# Learned estimates of DFT results for known or invented materials (not first-principles results)

O in Cu at 750 K by ML-r²SCAN → free energy of grain boundary segregation -0.8 eV